Surrogate-model predictions

Formula  Case  Functional  Remark  (0/+) level relative to the valence band maximum [eV]
m-ZrO2  pair made of Be on the Zr site and a Cu interstitial (Be_Zr–Cu_i)  surrogate hybrid DFT (HSE06)  shallow levels aren't counted  1.2